{"compound": "a-Co₄₈Ni₃₄Nb₁₈ (at.%)", "method": "ML-r²SCAN", "remark": "a learned potential made the glass", "per-atom formation energy [eV/atom]": 0.03}
{"compound": "Zr₀.₈Sr₀.₂O₁.₃₁N₀.₃₃ on monolayer WSe₂", "method": "ML-r2SCAN with hybrid band edges", "remark": "a learned potential made the glass; this method failed a lab check", "Ec(Zr₀.₈Sr₀.₂O₁.₃₁N₀.₃₃) - Ec(WSe₂) [eV]": 1.90}
{"compound": "GdTlFeMo₃O₁₂", "space_group": "#2", "method": "ML-r2SCAN, quasi-harmonic to first order", "r²SCAN orientation-averaged coefficient of linear thermal expansion at 300 K [×10⁻⁶ K⁻¹]": 11.0}
{"compound": "CaMg₅Si₃", "space_group": "#63", "method": "ML-HSE", "predicted band gap [eV]": 0.06}
{"compound": "Tl₂SrTe₂", "space_group": "#166", "method": "ML-r²SCAN", "low-frequency dielectric constant": 18.3}
{"compound": "non-crystalline Bi₃₁Si₃₈H₃₁ (at.%, 2.355 g/cc)", "method": "ML-r²SCAN", "remark": "a learned potential made the glass", "εs": 19.6}
{"compound": "TlInTaWO6", "space_group": "Imma", "system": "(011) surface", "method": "ML-r²SCAN", "surface energy σ [J m-2]": 0.75}
{"compound": "C₁₈H₁₂FNO₃", "space_group": "#9", "method": "ML-HSE06+D3", "formation energy per atom [eV/atom]": -0.17}
{"compound": "C17H23Cl2Rb3O2Zn", "space_group": "P1", "method": "ML-HSE", "predicted band gap [eV]": 5.31}
{"compound": "Zr₂Se₃(10-1)", "space_group": "#12", "method": "ML-RPBE", "C adsorption energy (RPBE) [eV]": 3.62}
{"compound": "Li₂GeVO₅", "space_group": "#18", "method": "ML-r²SCAN", "remark": "without LO-TO splitting", "maximum zone-center phonon frequency (no LO-TO splitting) [cm⁻¹]": 879}
{"compound": "Ce₄N₂Te₂S(10-1)", "space_group": "#12", "method": "ML-RPBE", "*OH adsorption energy ΔE from RPBE [eV]": -1.23}
{"compound": "MnPtSbO₆", "space_group": "#7", "method": "ML-r2SCAN+U", "effective hole mass [mₑ]": 3.3}
{"compound": "In₃AsTeSe₂", "space_group": "#8", "system": "V_In", "method": "ML-HSE", "remark": "further charges may be stable", "charge-state transition level (0/1−) referenced to the VBM [eV]": 0.39}
{"compound": "eta-carbide W₆Co₆C(111)", "method": "ML-BEEF-vdW, on RPBE's structures", "adsorption energy ΔE_O calculated with the BEEF-vdW functional [eV]": -1.63}
{"compound": "PmP₂O₆Br(100)", "space_group": "#2", "system": "from the bulk band edges", "method": "ML-r²SCAN", "remark": "4f levels left out", "ionization potential (IP) [eV]": 8.23}
{"compound": "YCu5 on GaN(0001)", "method": "ML-r²SCAN", "interfacial energy per unit area (γ_int) [J m-2]": 0.85}
{"compound": "La2AgAs", "space_group": "Cmcm", "method": "ML-r2SCAN+rVV10", "shear elastic modulus [GPa]": 24.0}
{"compound": "Hf₃NiP₃Rh₂", "space_group": "#189", "method": "ML-PBEsol+SOC", "ρ(300 K) [μΩ·cm]": 102}
{"compound": "a-Ni₄₅Y₃₅P₂₀ (at.%)", "method": "ML-r²SCAN", "remark": "a learned potential made the glass; the modulus is about 15% above a fully relaxed glass's", "modulus of elasticity in tension [GPa]": 85}
{"compound": "Hf₃MnAl₃Si₂(10-10)", "space_group": "#189", "method": "ML-r²SCAN", "WF [eV]": 3.82}
{"compound": "Rb₃VSe₄", "space_group": "#217", "system": "Si_V, growth conditions giving the lowest defect formation energy", "method": "ML-r2SCAN+rVV10 with HSE06 band edges", "remark": "further charges may be stable", "formation energy for EF in the middle of the band gap [eV]": 0.41}
{"compound": "LiMoO₂", "space_group": "#12", "system": "300 K", "method": "ML-r2SCAN+U", "κ_lat without phonon-isotope scattering [W/mK]": 6.7}
{"compound": "LaSn3 on InGaAs2(110)", "method": "ML-r2SCAN with HSE06 band edges", "remark": "this method failed a lab check", "Schottky barrier Φn [eV]": -0.08}
{"compound": "K₃Zn₃Sn₂As₃S₁₁", "space_group": "#64", "system": "300 K", "method": "ML-r2SCAN+rVV10", "κ_lat without phonon-isotope scattering [W/mK]": 0.60}
{"compound": "O₁₄H₁₂N₂S₄", "space_group": "#14", "method": "ML-r2SCAN+rVV10", "CBM effective mass [mₑ]": 0.64}
{"compound": "Na₆PbBr₈", "space_group": "#225", "method": "ML-r2SCAN+rVV10", "formation energy per atom [eV/atom]": -1.65}
{"compound": "amorphous Hf47Ni31Si17Sc5 oxide", "method": "ML-r2SCAN+rVV10", "remark": "a learned potential made the glass", "density (d) [g cm⁻³]": 7.14}
{"compound": "SrLaZrTaO₆", "space_group": "#7", "method": "ML-r2SCAN+U", "shear elastic modulus [GPa]": 73}
{"compound": "non-crystalline (SnO₂)₀.₆₈(ZnO)₀.₂(MgO)₀.₁₂", "method": "ML-r2SCAN+rVV10", "remark": "a learned potential made the glass", "modulus of elasticity in tension [GPa]": 124}
{"compound": "W3Zn4", "space_group": "C2/m", "system": "(001) surface", "method": "ML-r²SCAN", "surface energy σ [J m-2]": 1.11}
{"compound": "Pb₃CdS₄", "space_group": "#12", "system": "Pb and Cd on each other's sites, charge: 0", "method": "ML-r2SCAN+rVV10", "energy cost of swapping two nearby atoms [eV]": 0.11}